Estimates, from a fitted model

For each compound: ML-estimated E_g [eV]; ML-estimated formation enthalpy [eV atom⁻¹]; ML-estimated melting point T_m [kelvins]
EuLiPtSe4: 0.65 -1.1 1174
Sr3Fe2O5Te: 1.15 -2.3 1690
Rb0.6Cs1.4AgBiCl6: 2.70 -1.5 769
Ho2HfS4.9Te0.1: 1.49 -2.1 1874
Ga3AlP4: 2.34 -0.59 1734
CuCdAsS3: 1.88 -0.40 910
Al32Os6S21: 1.82 -0.9 1623
La1.13Y0.87S3: 2.33 -2.4 1917